# Neural-network predictions for real and hypothetical materials (not simulated directly)

When tetragonal YPO4 (100) covered by trigonal MgI2 (0001) is calculated with ML-r2SCAN+rVV10 with HSE06 band edges, the valence offset (film less substrate) is 2.0 eV.

We ran ML-r2SCAN+rVV10 with HSE06 band edges on cubic MgSe (100) covered by cubic GaP (110) and found that its valence offset (film less substrate) is 0.7 eV.

When tetragonal BiOI (001) covered by monoclinic ZnV2O6 (001) is calculated with ML-r2SCAN+rVV10 with HSE06 band edges, the valence offset (film less substrate) is -0.6 eV.

We ran ML-r2SCAN+rVV10 with HSE06 band edges on hexagonal SrAgP (10-14) covered by orthorhombic Bi2GeO5 (100), fit 2 and found that its valence offset (film less substrate) is -3.2 eV.

We ran ML-r2SCAN+rVV10 with HSE06 band edges on tetragonal SrHCl (001) covered by perovskite YCrO3 (110) and found that its valence offset (film less substrate) is 0.3 eV.

We ran ML-r2SCAN+rVV10 with HSE06 band edges on kesterite Cu2ZnGeTe4 (100) covered by orthorhombic Bi2S3 (100) and found that its valence offset (film less substrate) is -1.4 eV.

When zinc-blende AlSb (110) covered by C-type Pr2O3 (110) is calculated with ML-r2SCAN+rVV10 with HSE06 band edges (remark: 4f levels left out), the valence offset (film less substrate) is -2.8 eV.

When orthorhombic BaSiO3 (001) covered by tetragonal Cu2HgSiTe4 (001) is calculated with ML-r2SCAN+rVV10 with HSE06 band edges, the valence offset (film less substrate) is 3.0 eV.

When cubic Si (100) covered by tetragonal CdZnTe2 (001) [zincblende (100)] is calculated with ML-r2SCAN+rVV10 with HSE06 band edges, the valence offset (film less substrate) is -0.3 eV.

We ran ML-r2SCAN+rVV10 with HSE06 band edges on P21/c HfO2(10-1) on F-43m AlSb(110) and found that its valence offset (film less substrate) is -3.7 eV.

We ran ML-r2SCAN+rVV10 with HSE06 band edges on cubic ZnS (110) covered by monoclinic Y2MoO6 (100) and found that its valence offset (film less substrate) is -1.2 eV.

When cubic BAs (110) covered by tetragonal CuAlS2 (110) is calculated with ML-r2SCAN+rVV10 with HSE06 band edges, the valence offset (film less substrate) is -1.3 eV.

When TlY (110) [Pm-3m] covered by rhombohedral NaHF2 (01-12) is calculated with ML-r2SCAN+rVV10 with HSE06 band edges, the valence offset (film less substrate) is -7.2 eV.

When orthorhombic SrSnO3 (001) covered by α-Mg3Sb2 (0001) is calculated with ML-r2SCAN+rVV10 with HSE06 band edges, the valence offset (film less substrate) is 3.5 eV.

When cubic Ca3SnO (110) covered by cubic TiNiSn (100) is calculated with ML-r2SCAN+rVV10 with HSE06 band edges, the valence offset (film less substrate) is -0.9 eV.

We ran ML-r2SCAN+rVV10 with HSE06 band edges on trigonal SiO2 (10-11) covered by pyrochlore Lu2Sn2O7 (110), fit 2 and found that its valence offset (film less substrate) is 1.1 eV.